Machine-learning estimates for possibly hypothetical materials

## Au4BHf15Sc9Sn6(11-20) surface (R3m, No. 160)
ML-RPBE results
E_ads(O) from RPBE: -3.34 eV